* MgSb2O6 [P42/mnm]: ML-HSE06 hybrid DFT ε_inf 3.7
* In4N2S3 [C2/m]: ML-HSE06 hybrid DFT ε_inf 6.7